Surrogate-model predictions

ML-estimated HSE predicts that Bi(i) diffusion in monoclinic O2Zr (q=+5) has a migration barrier of 2.23 eV.

estimated r²SCAN gives V(Be)-mediated Nb(Be) diffusion in wurtzite BeO (q=-1) a migration barrier of 2.52 eV.

ML-estimated HSE predicts that Mn(i) diffusion in corundum Al2O3 (q=+2) has a migration barrier of 3.35 eV.

ML-HSE predicts that B(i) diffusion in TeZn (q=+3) has a migration barrier of 0.91 eV.

estimated r²SCAN predicts that V(N)-mediated Cl(N) diffusion in hexagonal BN (q=+3) has a migration barrier of 5.16 eV.

ML-r²SCAN gives V(O)-mediated P(O) diffusion in monoclinic HfO2 (q=-1) a migration barrier of 3.22 eV.

ML-estimated r²SCAN predicts that Te migration by the interstitial mechanism in WS2 [P63/mmc] (bulk 2H, charge +1) has a migration barrier of 0.97 eV.

ML-predicted r²SCAN gives Ru(i) diffusion in InP (q=0) a migration barrier of 0.98 eV.

ML-predicted HSE predicts that Pd(i) diffusion in fluorite-type CaF2 (q=0) has a migration barrier of 0.78 eV.

estimated r²SCAN gives F(i) diffusion in GaP (q=+1) a migration barrier of 1.45 eV.

ML-r²SCAN predicts that He(i) diffusion in fluorite-type CoSi2 has a migration barrier of 0.52 eV.

estimated r²SCAN gives Cl migration by the vacancy mechanism in Si2N2O [Cmc21] (orthorhombic, on N's site, paired with a vacancy of N, charge -1) a migration barrier of 4.7 eV.

ML-HSE gives Ag(i) diffusion in GaN (q=+1) a migration barrier of 0.74 eV.

ML-predicted r²SCAN predicts that V(Si)-mediated W(Si) diffusion in 4H-CSi (q=-2) has a migration barrier of 4.01 eV.

ML-HSE predicts that V(C)-mediated Al(C) diffusion in diamond-cubic C (q=-1) has a migration barrier of 8.09 eV.

surrogate r²SCAN predicts that V(Zn)-mediated Nb(Zn) diffusion in OZn (q=-1) has a migration barrier of 1.53 eV.